Output of a DFT surrogate for known or invented materials (not first-principles results).

Calculations on Zn2P4O12·8H2O (P-1) with ML-r²SCAN yield a K_0 of 44.0 GPa.